README: all listed values are machine-learned estimates of what the stated method would give and should not be cited as calculations or measurements. Some random noise has been added.

At the ML-estimated HSE06 level, the pair binding energy (neutral charge states, negative if unbound) for an added vanadium atom on top of the layer and an added Na atom on top of the layer side by side in monolayer MoSe2 is 0.06 eV.
For CoAl(110) deposited over 1/4 ML of F on TiSi2(001) (C54 structure) (remark: this method has passed no lab check, and failed one on pairs that react), the relaxed interfacial work of separation expected from ML-estimated r2SCAN+rVV10 is 2.09 J/m2.
System: the 1NN complex of Ca on the Si sublattice with the Y-on-Ge substitution in SiGe (F-43m); functional: ML-estimated HSE06; complex binding energy (sum of the two neutral formation energies minus that of the neutral pair): 2.39 eV.
For a system consisting of the Nb_i defect placed at the BeCu-on-SiGe(001) interface (remark: an idealized interface), the ML-estimated r2SCAN best-site segregation energy is -1.7 eV.
In the ML-estimated r2SCAN description of YIr (relaxed from COD 1523282) on Si(001) with As substituting for Si at the interface (remark: an idealized interface), the dopant segregation energy is -1.0 eV.
